ML estimates for real and hypothetical materials.

With ML-r2SCAN, we obtain for a neutral O vacancy in NaOH·H2O (C2/m) (O-rich) a ΔE$_{f}$ of 3.57 eV.
With ML-r2SCAN, we obtain for TiZn on an a-SiO$_{2}$ substrate (remark: a learned potential made the glass; this method failed a lab check) an effective work function of 3.97 eV.
With ML-r2SCAN, we obtain for monoclinic Ca$_{16}$Si$_{14}$BPN$_{32}$(010) surface (P2) a specific surface energy of 1.53 J/m².
With ML-r2SCAN+rVV10, we obtain for 1L-GaS on a PdTe$_{2}$ electrode an unrelaxed work of adhesion of 0.22 J/m².
With ML-r2SCAN+rVV10 with HSE06 band edges, we obtain for the cementite-type Cr$_{3}$C(001)/orthorhombic CdP$_{2}$(100) interface (remark: this method failed a lab check) an n-type Schottky barrier height of 0.94 eV.
With ML-r2SCAN, we obtain for a neutral Cr vacancy in Cr3PdC (P-4m2) (Cr-rich) a ΔE$_{f}$ of 1.73 eV.
Calculations on the neutral Pt vacancy (VPt) in orthorhombic PtNi$_{2}$Co$_{5}$ (Pmmn) (in the platinum-rich limit) with ML-r2SCAN yield a ΔE$_{f}$ of 2.28 eV.
Calculations on monoclinic AgBa$_{3}$Ge (C2/m) with ML-r2SCAN yield a modulus of rigidity of 9.3 GPa.
Calculations on a tetragonal Ca$_{4}$Sb$_{2}$O(001)/hexagonal GaN(0001)B heterostructure, fit 3 with ML-r2SCAN+rVV10 with HSE06 band edges yield a valence band offset ΔE$_{v}$ (positive if lower in the substrate) of 2.37 eV.
With ML-r2SCAN, we obtain for the (100) surface of CaSb2 (I4/mmm) a vacuum work function of 3.85 eV.
With ML-r2SCAN+rVV10 with HSE06 band edges, we obtain for a cubic BN(100)/tetragonal Ba$_{3}$In$_{2}$O$_{6}$(001) heterostructure a valence band offset ΔE$_{v}$ (positive if lower in the substrate) of 0.98 eV.
Calculations on tetragonal NbGaHfO$_{6}$ (P4$_{2}$nm) (temperature: 300 K) with ML-r2SCAN+U yield an isotopically pure lattice thermal conductivity of 5.7 W m⁻¹ K⁻¹.
With ML-r2SCAN+rVV10, we obtain for cubic Tl$_{3}$SbSe$_{3}$ (P2$_{1}$3) an electron band mass of 0.68 mₑ.
Calculations on the Ba vacancy (VBa) in monoclinic Ag$_{2}$UCa$_{2}$Ba$_{2}$As$_{5}$ (C2/m) with ML-r2SCAN+rVV10 with HSE06 band edges (remark: further charges may be stable) yield a (+1/0) defect level above the top of the valence band of 0.04 eV.
With ML-r2SCAN+rVV10, we obtain for Ti2NbGa2SbO12 (P21212) an effective hole mass of 4.1 mₑ.
With ML-HSE06, we obtain for monoclinic Zn$_{4}$Sr$_{4}$Si$_{3}$S$_{14}$ (C2) an estimated energy band gap of 3.80 eV.